Machine-learning estimates, not calculations

crystal  space group  system  theory  remark  result
ferroelectric orthorhombic hafnium dioxide  -  Beᵢ-As_O complex  ML-predicted DFT-HSE06  -  binding energy (positive if they attract) (As_O(+1) + Be_i(+2) → As_O–Be_i(+3)) 0.14 eV
m-zirconium oxide  -  Mo_Zr-Hf_Zr complex  ML-predicted DFT-HSE06  shallow levels aren't counted  transition level above valence band (+2/+1) 2.72 eV
4H-carborundum  P6₃mc, no. 186  Mnᵢ-Mg_C complex  surrogate DFT-HSE06  -  binding energy (positive if they attract) (Mg_C(+1) + Mn_i(+2) → Mg_C–Mn_i(+3)) 1.46 eV
alpha-aluminium oxide  R3̄c, no. 167  Mg_Al-Fe_Al complex  estimated DFT-HSE06  -  binding energy (positive if they attract) (Fe_Al(+1) + Mg_Al(-1) → Fe_Al–Mg_Al(0)) 0.68 eV